Surrogate-model predictions for real and hypothetical materials (not calculations):

[ML-r2SCAN+rVV10 with HSE06 band edges] Ge2ON2(110) [Cmc2_1]/As2Te3(001) [C2/m] heterojunction: valence offset (film less substrate) = -2.18 eV
[ML-r2SCAN+rVV10 with HSE06 band edges] CaMg2Bi2(0001) [P-3m1]/CuInSe2(110) [I-42d] heterojunction: valence offset (film less substrate) = 1.02 eV
[ML-r2SCAN+rVV10 with HSE06 band edges] Fm-3m MgS(100) on P42/mnm TiO2(100): valence offset (film less substrate) = 1.95 eV
[ML-r2SCAN+rVV10 with HSE06 band edges] InGaN2(010) [Pmc2_1] [wurtzite (10-10)]/CaPtF6(01-12) [R-3] heterojunction: valence offset (film less substrate) = 2.57 eV
[ML-r2SCAN+rVV10 with HSE06 band edges] MnTiO3(0001) [R-3]/MoO3(100) [Pnma] heterojunction: valence offset (film less substrate) = 2.18 eV
[ML-r2SCAN+rVV10 with HSE06 band edges] P4/nmm SrHCl(001) on P-3m1 TiS2(0001): valence offset (film less substrate) = -0.81 eV
[ML-r2SCAN+rVV10 with HSE06 band edges] ScF3(110) [Pm-3m]/BaAgP(0001) [P6_3/mmc] heterojunction: valence offset (film less substrate) = -7.25 eV
[ML-r2SCAN+rVV10 with HSE06 band edges] F-43m CdS(110) on Fd-3m La2Zr2O7(110): valence offset (film less substrate) = 1.16 eV
[ML-r2SCAN+rVV10 with HSE06 band edges] ZrCoBi(110) [F-43m]/AlN(11-20) [P6_3mc] heterojunction: valence offset (film less substrate) = 2.37 eV
[ML-r2SCAN+rVV10 with HSE06 band edges] MnF2(100) [P4_2/mnm]/Na3Sb(0001) [P6_3/mmc] heterojunction: valence offset (film less substrate) = -2.96 eV
[ML-r2SCAN+rVV10 with HSE06 band edges] Ca3WO6(010) [P2_1/c]/Al2O3(0001) [R-3c] heterojunction: valence offset (film less substrate) = 0.20 eV
[ML-r2SCAN+rVV10 with HSE06 band edges] CuInSe2(110) [I-42d]/Nd2O2S(0001) [P-3m1] heterojunction (remark: 4f levels left out): valence offset (film less substrate) = 1.22 eV
[ML-r2SCAN+rVV10 with HSE06 band edges] HfO2(101) [P4_2/nmc]/In6WO12(0001) [R-3] heterojunction: valence offset (film less substrate) = 0.26 eV
[ML-r2SCAN+rVV10 with HSE06 band edges] Si3N4(10-10) [P31c]/C(100) [Fd-3m] heterojunction: valence offset (film less substrate) = -0.95 eV
[ML-r2SCAN+rVV10 with HSE06 band edges] CrN(100) [Fm-3m]/Bi4Si3O12(100) [I-43d] heterojunction: valence offset (film less substrate) = 2.01 eV
[ML-r2SCAN+rVV10 with HSE06 band edges] Pnma Ca2SiO4(100) on R-3m Sb2Te3(0001): valence offset (film less substrate) = -1.32 eV
[ML-r2SCAN+rVV10 with HSE06 band edges] PbSe(100) [Fm-3m]/Bi2TeO6(010) [Cmce] heterojunction: valence offset (film less substrate) = 2.52 eV
[ML-r2SCAN+rVV10 with HSE06 band edges] Fm-3m NaCl(100) on Fm-3m SrO(100), fit 2: valence offset (film less substrate) = -2.23 eV
[ML-r2SCAN+rVV10 with HSE06 band edges] InGaAs2(112) [P-4m2] [zincblende (110)]/BaSrTi2O6(110) [I4mm] [perovskite (100)] heterojunction: valence offset (film less substrate) = 2.69 eV
[ML-r2SCAN+rVV10 with HSE06 band edges] NiBr2(0001) [R-3m]/CaCrO4(100) [I4_1/amd] heterojunction: valence offset (film less substrate) = 1.23 eV
[ML-r2SCAN+rVV10 with HSE06 band edges] Zn2SnO4(100) [Imma] [spinel (110)]/CdZnTe2(112) [P-4m2] [zincblende (110)] heterojunction: valence offset (film less substrate) = -2.18 eV
[ML-r2SCAN+rVV10 with HSE06 band edges] CaF2(111) [Fm-3m]/SnO(001) [P4/nmm] heterojunction: valence offset (film less substrate) = -5.41 eV
[ML-r2SCAN+rVV10 with HSE06 band edges] CdSnP2(100) [I-42d]/Si3Ge(110) [P-4m2] [diamond structure (100)] heterojunction, lattice match 2: valence offset (film less substrate) = -0.25 eV
[ML-r2SCAN+rVV10 with HSE06 band edges] Bi2O2Se(112) [I4/mmm]/CaTe(100) [Fm-3m] heterojunction: valence offset (film less substrate) = -0.97 eV
[ML-r2SCAN+rVV10 with HSE06 band edges] P-4m2 HgCdTe2(100) [zincblende (110)] on P-3m1 Ag2BaS2(0001): valence offset (film less substrate) = 0.46 eV
[ML-r2SCAN+rVV10 with HSE06 band edges] CaTiO3(010) [Pnma]/Ge(110) [Fd-3m] heterojunction: valence offset (film less substrate) = -3.47 eV
[ML-r2SCAN+rVV10 with HSE06 band edges] SnO2(100) [P4_2/mnm]/Cs2SnCl6(111) [Fm-3m] heterojunction: valence offset (film less substrate) = -0.66 eV
[ML-r2SCAN+rVV10 with HSE06 band edges] Fm-3m CdF2(110) on Fd-3m Ge(100): valence offset (film less substrate) = -4.98 eV
[ML-r2SCAN+rVV10 with HSE06 band edges] K3OI(110) [Pm-3m]/Na2PtO2(001) [Immm] heterojunction: valence offset (film less substrate) = 0.21 eV
[ML-r2SCAN+rVV10 with HSE06 band edges] Im-3 IrP3(110) on F-43m CdTe(110): valence offset (film less substrate) = 1.39 eV
[ML-r2SCAN+rVV10 with HSE06 band edges] P42/nmc Zn3P2(001) on Pm-3m BaSnO3(100), fit 2: valence offset (film less substrate) = 2.80 eV
[ML-r2SCAN+rVV10 with HSE06 band edges] Sr3SiO5(110) [P4/ncc]/Nb2O5(100) [C2/c] heterojunction: valence offset (film less substrate) = 1.46 eV